At the ML-DFT-r2SCAN level, orthorhombic cadmium beryllium selenide CdBeSe2 [Pna2_1, #33] shows a vibrational free energy F_vib at T = 298 K of -13 meV atom⁻¹.